Machine-learning estimates for real and hypothetical materials (not simulated directly):

[ML-r2SCAN+rVV10] Rb3Tl2Cl9 [R-3c], (11-20) surface: predicted band gap at the surface = 2.54 eV
[ML-r2SCAN meta-GGA] CdSnAsP(001) surface [No. 24]: predicted band gap at the surface = 0.41 eV
[ML-r2SCAN meta-GGA] AgBr2(001) surface [No. 61]: predicted band gap at the surface = 0.53 eV
[ML-r2SCAN+rVV10] SnSiO3 [R-3], (0001) surface: predicted band gap at the surface = 2.37 eV
[ML-r2SCAN meta-GGA] BiAuO2(11-20) surface [No. 194]: predicted band gap at the surface = 0.80 eV
[ML-r2SCAN meta-GGA] BaCaAg2P2(0001) surface [No. 164]: predicted band gap at the surface = 0.16 eV
[ML-r2SCAN+rVV10] TlAs4O6Br [P6/mmm], (10-10) surface: predicted band gap at the surface = 3.17 eV
[ML-r2SCAN meta-GGA] Be2Ti3O8(111) surface [No. 12]: predicted band gap at the surface = 2.64 eV
[ML-r2SCAN meta-GGA] La2MoO6(010) surface [No. 31]: predicted band gap at the surface = 2.83 eV
[ML-r2SCAN+rVV10] CaHCl [P4/nmm], (001) surface: predicted band gap at the surface = 4.42 eV
[ML-r2SCAN+rVV10] FeTe6Br2(101) surface [No. 19]: predicted band gap at the surface = 0.80 eV
[ML-r2SCAN meta-GGA] rubidium barium phosphate(101) surface [No. 62]: predicted band gap at the surface = 3.78 eV
[ML-r2SCAN meta-GGA] SnZr2O6(100) surface [No. 15]: predicted band gap at the surface = 3.57 eV
[ML-r2SCAN meta-GGA] Li7Y4PaO12(001) surface [No. 5]: predicted band gap at the surface = 3.46 eV
[ML-r2SCAN+rVV10] SrCu2GeS4(20-21) surface [No. 152]: predicted band gap at the surface = 1.22 eV
[ML-r2SCAN meta-GGA] La3BiO3N2 [Pnma], (001) surface: predicted band gap at the surface = 1.56 eV
[ML-r2SCAN meta-GGA] Li3Sr2CuSi2O8(011) surface [No. 3]: predicted band gap at the surface = 2.14 eV
[ML-r2SCAN meta-GGA] Mg2Ge2As3P [C2], (30-1) surface: predicted band gap at the surface = 0.83 eV
[ML-r2SCAN meta-GGA] BiScTeO6(11-20) surface [No. 149]: predicted band gap at the surface = 2.56 eV
[ML-r2SCAN meta-GGA] Hg2LaAg5S6(31-1) surface [No. 12]: predicted band gap at the surface = 1.15 eV
[ML-r2SCAN meta-GGA] BaSr3Hf4O12(110) surface [No. 123]: predicted band gap at the surface = 3.92 eV
[ML-r2SCAN+rVV10] CdZnS2 [C2/m], (11-1) surface: predicted band gap at the surface = 1.80 eV
[ML-r2SCAN meta-GGA] CaMg(CO3)2 [R-3m], (10-14) surface: predicted band gap at the surface = 5.17 eV
[ML-r2SCAN meta-GGA] CsGaH4(001) surface [No. 62]: predicted band gap at the surface = 5.31 eV